Output of a DFT surrogate:

Q: What does ML-r2SCAN and r2SCAN+rVV10 give for MnCd$_{3}$Te$_{4}$ in I$\bar{4}$2m?
A: The static dielectric constant is 10.1.

Q: What does ML-HSE06 + SOC give for the interface of AlP$_{0.5}$As$_{0.5}$ with Mg$_{0.9375}$Hg$_{0.0625}$S (substrate: Hg$_{0.3125}$Mg$_{0.6875}$S(001)) (remark: this method failed a lab check)?
A: The electron barrier from the first layer into the second is 0.12 eV.

Task: estimate the ML-r2SCAN with HSE06's shift result for a-Ge$_{16}$Se$_{84}$ (at.%) (remark: a learned potential made the glass; this method failed a lab check).
Answer: predicted Tauc gap 1.67 eV

Q: What does ML-r2SCAN give for an isolated Al impurity in Nb in Im$\bar{3}$m?
A: The heat of solution from its element is -0.75 eV.